# Estimates from a network trained on simulations for possibly hypothetical materials (not calculations)

Crystal & Space group & Functional & Predicted electronic band gap [eV] \\
\hline
Ca$_{3}$Ni$_{2}$O$_{4}$(OH)F & R-3m & ML-HSE06+D3 & 4.21 \\
ScCuTe$_{3}$O & C2/m & ML-HSE06 & 0.00 \\
C8H8Cl2N4 & P-1 & ML-HSE06 & 4.18 \\
Mn2TaV3O12 & P1 & ML-HSE06 & 2.35 \\
Ca$_{8}$Ti$_{15}$SiO$_{40}$ & Cm & ML-HSE06 & 4.48 \\
Cd3Ca2LuAlSn5O18 & P21/m & ML-HSE06 & 3.34 \\
HfMnTe$_{4}$ & P2/m & ML-HSE06 & 0.00 \\
Mg$_{6}$Si$_{2}$N & Fm-3m & ML-HSE06 & 0.00 \\
Rb$_{4}$CaF$_{6}$ & R-3c & ML-HSE06 & 7.90 \\
LiFeSeS & Pna21 & ML-HSE06 & 2.26 \\
Zr$_{2}$NbO$_{2}$N$_{3}$ & Cmc2$_{1}$ & ML-HSE06 & 2.87 \\
La$_{3}$Zr$_{2}$Ti$_{3}$Nb$_{3}$O$_{22}$ & P-3 & ML-HSE06 & 4.40 \\
TlLi$_{2}$BO$_{3}$ & P2$_{1}$/c & ML-HSE06 & 4.07 \\
Mg2CaSbN & P4/mmm & ML-HSE06 with spin-orbit coupling & 0.34 \\
SrSn$_{3}$Sb$_{4}$ & Pnma & ML-HSE06 & 0.18 \\
K$_{2}$TlF$_{3}$ & C2/m & ML-HSE06 & 5.01 \\
C$_{12}$H$_{18}$N$_{2}$O$_{3}$S & P-1 & ML-HSE06 & 4.55 \\
La₃AgSnS₇ & P6₃ & ML-HSE06 & 2.92 \\
Li$_{3}$TiTlPb$_{4}$S$_{11}$ & P-1 & ML-HSE06 & 1.08 \\
GaFe$_{3}$Co$_{8}$P$_{4}$O$_{20}$ & Cmcm & ML-HSE06+D3 & 2.83 \\
V$_{2}$TeMoO$_{7}$ & Cm & ML-HSE06 & 1.36 \\
MnCdAu2S4 & P-4m2 & ML-HSE06 & 0.00 \\
Ag$_{2}$CdGeTe$_{2}$S$_{2}$ & P2$_{1}$/c & ML-HSE06 with spin-orbit coupling & 1.09 \\
C$_{12}$H$_{16}$Br$_{2}$N$_{2}$ & P2$_{1}$/c & ML-HSE06 & 4.24 \\